compound	space group	case	method	remark	result
amorphous 61.3In2O3–29HfO2–9.7SnO2 (mol%)	-	-	ML-DFT-r2SCAN	a learned potential made the glass	static dielectric constant 17.0
Hf1 Sn1 Te3(010)	Pnma	-	ML-r²SCAN+rVV10	-	surface energy 0.22 J/m2
PdZrO4	P2/c	-	ML-G0W0 with spin-orbit coupling	-	predicted band gap 2.01 eV
Ca4CrSn2Se2S4	P213	at 300 K	ML-DFT-r2SCAN	-	isotopically pure lattice thermal conductivity 0.85 W/(m K)
Ca1 O4 Te1	Pbcn	-	ML-DFT-r2SCAN	-	mean lattice thermal conductivity with one isotope of each element at 300 K by the Boltzmann equation in r2SCAN 5.3 W/(m K)
Bi2 O1 Te2	P4/nmm	Bi diffusing interstitially, ion charge: 3, path: the easiest	ML-HSE06 on a learned potential's paths	-	migration barrier 0.86 eV
KNbO3/CaZr0.75Ti0.25O3, (001) orientation, at the in-plane lattice constant of Ba0.5Pb0.5TiO3	-	-	an ML model of a dielectric-dependent hybrid + spin-orbit coupling	this method failed a lab check	electron barrier from the first layer into the second 1.72 eV
tetragonal SnF4(001)/hexagonal PrBr3(11-20) heterointerface	-	-	ML-r²SCAN+rVV10 with HSE06 band edges	4f levels left out	valence offset (film less substrate) -4.14 eV
I1 Tl1(401)	C2/c	-	ML-r²SCAN+rVV10	-	surface energy 0.24 J/m2
Cd4 Mg2 Na1 Sc1 Te8	P-3m1	-	ML-DFT-HSE06	-	predicted band gap 1.80 eV
Lu1 O6 Pu1 Ra2	Fm-3m	-	ML-r²SCAN+U	-	predicted band gap 1.82 eV
MnSnS3	Pnma	neutral Mn vacancy, Mn-rich	ML-r²SCAN+rVV10	-	formation energy 3.63 eV
Cs2 S2 Se1	Cmc2_1	-	ML-r²SCAN+rVV10	-	formation energy -1.02 eV/atom
In0.625Al0.375P/Ge, (001) orientation, at the in-plane lattice constant of Ge0.9375Sn0.0625	-	-	ML-HSE06 + spin-orbit coupling	this method failed a lab check	hole barrier from the first layer into the second -1.17 eV
Y2ScAs3	F-43m	-	ML-DFT-HSE06	-	predicted band gap 0.05 eV
rhombohedral Bi2Te3(0001)/4H SiC(0001)A heterointerface	-	-	ML-r²SCAN+rVV10 with HSE06 band edges	-	valence offset (film less substrate) 0.99 eV
Na2TiF6	P321	-	ML-DFT-r2SCAN	-	electron effective mass 43 m_e
ordered ZnTe0.8S0.2	R3m	neutral point defect Vac_Zn, in the zinc-rich limit	ML-r²SCAN+rVV10	-	formation energy 2.08 eV
Bi(0001) on top of anti-CdI2-type Ta2C(01−11)	-	-	ML-r²SCAN+rVV10	this method failed a lab check	work of separation 1.30 J/m²
Co6 Pd1 Y12(102)	Fmm2	-	ML-DFT-r2SCAN	-	surface energy 1.10 J/m2
LaIr5/InP(100) Schottky junction	-	-	ML-DFT-r2SCAN	-	interface energy -0.88 J/m²
Pd5 Se1 Zn1(112)	P4/mmm	-	ML-DFT-r2SCAN	-	work function 4.91 eV
amorphous Si58Y42	-	-	ML-DFT-r2SCAN	a learned potential made the glass	formation energy -0.55 eV/atom
N2 Ta1 Ti2(010)	P-1	-	ML-DFT-r2SCAN	-	surface energy 1.90 J/m2